ML-DFT (r2SCAN) gives Cd$_{3}$O$_{7}$Zr$_{2}$ (space group Imm2) a size of hydrostatic d of 4.7 pC/N.